ML estimates for real and hypothetical materials (not first-principles results).

crystal, symmetry, system, functional, remark, result
AlAs0.3125Sb0.6875/In0.25Al0.75Sb on GaP(001), -, -, ML-HSE06 + SOC, this method failed a lab check, ΔEv (AlAs₀.₃₁₂₅Sb₀.₆₈₇₅ relative to In₀.₂₅Al₀.₇₅Sb) -0.43 eV
film of SrPd₅(0001) [P6/mmm] on cobalt chromite (100) [Fd3̄m], -, -, ML-r²SCAN+rVV10, this method failed a lab check, work of interfacial separation 2.08 J/m^2
Al₂AsP, "I4̄2d, #122", -, ML-r2SCAN, -, predicted E_gap 1.83 eV
ScNbZnC, P63mc, -, ML-r2SCAN, -, Drude plasma energy ħΩ_p 3.10 eV
film of MgAl₂Se₄(0001) [R3̄m] on CaHfN₂(001) [P4/nmm], -, -, ML-r²SCAN+rVV10, this method failed a lab check, work of interfacial separation 0.36 J/m^2
Cmcm TlI(010) on Fd-3m ZnGa2O4(110), -, -, ML-r²SCAN+rVV10, this method failed a lab check, work of interfacial separation 0.60 J/m^2
BaBiO(AlO3), Pnma, -, ML-r²SCAN+rVV10, -, bulk modulus B0 65 GPa
"Cd₀.₈₁₂₅Hg₀.₁₈₇₅Se/Ga₀.₀₆₂₅Al₀.₉₃₇₅As₀.₁₂₅Sb₀.₈₇₅ heterojunction, pseudomorphic on GaSb(001)", -, -, ML-HSE06 + SOC, this method failed a lab check, ΔEv (Hg₀.₁₈₇₅Cd₀.₈₁₂₅Se relative to Ga₀.₀₆₂₅Al₀.₉₃₇₅As₀.₁₂₅Sb₀.₈₇₅) -0.91 eV
Hf₁₂Ir₁₃Ni₃Zn₉, "C2/m, #12", -, ML-r2SCAN, -, ΔHf -0.77 eV/atom
β-Al1.25In0.5Ga0.25O3/β-Al0.25In0.25Ga1.5O3 on β-Al1.25In0.5Ga0.25O3(001), -, -, an ML model of a dielectric-dependent hybrid + SOC, this method failed a lab check, ΔEv (β-Al₁.₂₅In₀.₅Ga₀.₂₅O₃ relative to β-Al₀.₂₅In₀.₂₅Ga₁.₅O₃) -0.17 eV
Ag₂O₅Ti₂, "Pnma, #62", -, ML-r²SCAN+U, -, electron effective mass 1.12 mₑ
CrO₆SeY (21̄1̄4) surface, "P3̄1c, #163", from the bulk band edges, ML-r2SCAN, -, ionisation energy 6.43 eV
CaF₂I₂Mg, "P6₃22, #182", -, ML-r2SCAN, -, electronic dielectric permittivity εel (r2SCAN meta-GGA) 3.38
"Pb₀.₅Ca₀.₅SnO₃/CaTi₀.₅Zr₀.₅O₃ heterojunction, pseudomorphic on KTaO₃(001)", -, -, an ML model of a dielectric-dependent hybrid + SOC, this method failed a lab check, ΔEv (Ca₀.₅Pb₀.₅SnO₃ relative to CaZr₀.₅Ti₀.₅O₃) 0.99 eV
Ca₂Nb₂S₇, "Fd3̄m, #227", -, ML-r2SCAN, -, bulk modulus B0 76 GPa
"Ba₂PdF₆(111) [Cmce] covered by AuZn(100) [Pm3̄m], lattice match 2", -, -, ML-r²SCAN+rVV10 with HSE06 band edges, this method failed a lab check, φBn 1.24 eV
Pm-3m LaZn(100) on R-3m KYS2(10-14), -, -, ML-r²SCAN+rVV10 with HSE06 band edges, this method failed a lab check, φBn 0.46 eV
InMg₂Pt₉, "P4/mmm, #123", -, ML-r2SCAN, -, bulk modulus B0 211 GPa
FIr₄Li₅, "P2/m, #10", -, ML-r²SCAN+rVV10, -, ΔHf -0.74 eV/atom
Br₂Lu (0001) surface, "P6₃/mmc, #194", -, ML-r²SCAN+D4, -, ionisation energy 4.07 eV
GeTi₂, "P1, #1", "Ti–Ge exchange defect, charge: 0", ML-r2SCAN, -, ΔE for site exchange of a nearby atom pair 2.82 eV
La₂SnZn, "P2₁/m, #11", -, ML-r2SCAN, -, predicted E_gap 0.00 eV
bilayer TlPS3, -, -, ML-r²SCAN+rVV10, this method failed a lab check, interlayer separation energy 0.249 J/m^2
La₀.₆P₀.₄O₁.₉ in contact with ML tungsten disulfide, -, -, ML-r²SCAN with hybrid band edges, a learned potential made the glass; this method failed a lab check, conduction band offset (barrier for electrons) 3.37 eV
potassium carbonate (K₂CO₃), "Cmc2₁, #36", -, ML-r²SCANh, -, ε(0) 5.52
Hf₂Mg₂O₇Sr, "Cmcm, #63", -, ML-r2SCAN, -, bulk modulus B0 164 GPa
Ti in Pt at 650 K, -, -, ML-r2SCAN, -, grain boundary segregation free energy 0.02 eV
"a-As–Te–Se (28 at.% As, 41 at.% Te and 31 at.% Se)", -, -, ML-r²SCAN+D3, a learned potential made the glass, predicted electronic gap not counting tail states 1.17 eV
Hg0.5Zn0.5Se/Si0.6875Ge0.3125 on Si0.5Ge0.5(001), -, -, ML-HSE06 + SOC, this method failed a lab check, ΔEc (Si₀.₆₈₇₅Ge₀.₃₁₂₅ relative to Hg₀.₅Zn₀.₅Se) 0.53 eV
K2Se, Fm-3m, -, ML-HSE06, -, predicted E_gap 3.02 eV
monolayer PtTe2 on Co(0001), -, -, ML-r²SCAN+rVV10, -, unrelaxed work of separation W_sep 1.52 J/m^2
Ba₃Ca₁₂La₄Sr, "I4₁/amd, #141", -, ML-r2SCAN, -, ΔHf 0.05 eV/atom